Surrogate-model predictions for materials that may not exist (not calculations)

single-layer α-In₂Se₃ (tetrahedral indium down)/zinc(0001) | ML-r2SCAN+rVV10 | work of separation without relaxation 0.33 J/m2
single-layer MoSSe (S side down)/titanium disulfide | ML-r2SCAN+rVV10 | work of separation without relaxation 0.29 J/m2
single-layer arsenene/lead(100) | ML-r2SCAN+rVV10 | work of separation without relaxation 0.35 J/m2
monolayer antimonene on Au(100) | ML-r2SCAN+rVV10 | work of separation without relaxation 1.07 J/m2
monolayer GeSe on Y(10-10) | ML-r2SCAN+rVV10 | work of separation without relaxation 4.75 J/m2
single-layer germanium selenide/gold(110) | ML-r2SCAN+rVV10 | work of separation without relaxation 1.11 J/m2
monolayer GeSe on Pt3Sn(111) | ML-r2SCAN+rVV10 | work of separation without relaxation 1.69 J/m2
single-layer gallium(II) sulfide/nickel disilicide (110) | ML-r2SCAN+rVV10 | work of separation without relaxation 0.31 J/m2